These calculated values have been blurred a little, so none is exact.

The approximate r2SCAN value of the activation barrier for 3D migration (upper bound) for vacancy-assisted diffusion of substitutional In on Be sites in hexagonal beryllium oxide (P63mc, No. 186, wurtzite, q=-1) is 2.23 eV.
Applied to monolayer MgBr2 stacked on monolayer SnS2 (remark: this method failed a lab check: barrier for holes), approximate r2SCAN+rVV10 with HSE06 band edges gives the VBM of the bottom layer relative to the top layer as about 0.96 eV.
System: the Ge-P pair (Ge_Si–P_Si) in silicon-I; functional: approximate r2SCAN; relative energy of the most stable configuration found at 5.45 Å separation (q = +1, closest pair set to zero): about -0.1 eV.
The value we adopt for the approximate r2SCAN dopant energy at the interface relative to that in bulk Si0.75Ge0.25 of Te in place of Ge or Si at the interface of Si on Si0.75Ge0.25(001) (0.83×10¹⁴ per cm²) (remark: the alloy is an ordered stand-in) is 0.03 eV.
Here the transition level (3-/1-) below Ec for the As-Mg pair (As_Si–Mg_Si) in α-quartz silica (P3221, No. 154) (remark: As_Si–Mg_Si(-3) has rearranged away from the named sites; the host may rearrange around As_Si–Mg_Si(-3); As_Si–Mg_Si(-3) may not be converged) is given by approximate HSE06 as about 1.4 eV.
We report the approximate HSE06 pair binding energy for neutral defects (energy cost of separating the pair) for the Sn-vacancy pair (Sn_Ga–V_In) in monoclinic IGZO (P2/m, No. 10, chemically ordered alloy) (remark: Sn_Ga–v_In(0) can rearrange into a lower defect; Sn_Ga–v_In can rearrange into a lower defect; the host may rearrange around v_In(0)) as 1.55 eV.
Based on approximate r2SCAN+rVV10 with HSE06 band edges, the CBM of the film relative to the substrate for a Rb2PtC2 (10-10)/BP (110) heterostructure is estimated at 1.18 eV.
The entry for H solute in hcp Co at 550 K records the approximate r2SCAN GB segregation energy at the energetically preferred site as about 0.22 eV.
Q: What is the approximate r2SCAN GB segregation energy at the energetically preferred site for Sr in Ru at 400 K? A: about -2.65 eV.
As for the O-Sn pair (O_P–Sn_In) in ZB indium phosphide, the pair binding energy for neutral defects (energy cost of separating the pair) with approximate HSE06 comes out at 1.15 eV.
Q: What is the approximate HSE06 pair binding energy for neutral defects (energy cost of separating the pair) for the F-Fe pair (F_O–Fe_Ga) in beta-gallium oxide? A: about 1.8 eV.
Property: relative energy of the most stable configuration found at 3.23 Å separation (q = +3, closest pair set to zero); system: the In-vacancy pair (In_Zn–V_O) in wurtzite zinc oxide; approximate r2SCAN value: about -0.43 eV.
In the case of vacancy-assisted diffusion of substitutional Ru on Al sites in cubic aluminum (Fm-3m, No. 225, fcc), the vacancy formation energy (VFE) from approximate r2SCAN is 1.10 eV.
The table lists the approximate HSE06 pair binding energy for Hf_In^• + N_O^• -> (Hf_In-N_O)^•• (energy cost of separating the pair) for Hf on In's site next to N on O's site in bixbyite In2O3 (Ia-3) as 0.0 eV.
For the N-Zn pair (N_O–Zn_Sn) in cassiterite (tin dioxide), the pair binding energy for n-type limit, EF = Ec (energy cost of separating the pair) at the approximate HSE06 level of theory is -0.6 eV.
For the Si-vacancy pair (Si_Al–V_As) in B3 aluminum arsenide (remark: Si_Al–v_As can rearrange into a lower defect), the approximate HSE06 pair binding energy for neutral defects (energy cost of separating the pair) is about 1.5 eV.
This section concerns N on Se's site next to a vacancy of Zn in zinc-blende ZnSe (F-43m) (remark: the host may rearrange around N_Se–v_Zn(0); N_Se–v_Zn can rearrange into a lower defect), whose metastable acceptor level (1-/0) below Ec in approximate HSE06 is about 1.7 eV.
The entry for F-43m GaP(110) on P3121 GeO2(10-10) records the approximate r2SCAN+rVV10 with HSE06 band edges VBM of the film relative to the substrate as about 3.1 eV.
